Machine-learning estimates, not calculations

compound & space group & system & theory & remark & result \\
\hline
3C-SiC & - & S substituting for C immediately neighbouring a single Cl atom replacing Si & ML-predicted HSE06 & shallow levels aren't counted & ε(+2/+1) referenced to the valence band edge 1.13 eV \\
HfO2 & Pca21 & nearest-neighbour pair of S on the O sublattice and the La-on-Hf substitution & surrogate HSE06 & shallow levels aren't counted & transition level above valence band (-1/-2) 5.82 eV \\